Estimated by a model fitted to DFT

formula & method & work of separation [J/m2] \\
\hline
Pmc21 InGaN2 (010) [wurtzite (10-10)] with a R-3m AgScO2 (11-20) overlayer & ML-r2SCAN+rVV10 & 2.09 \\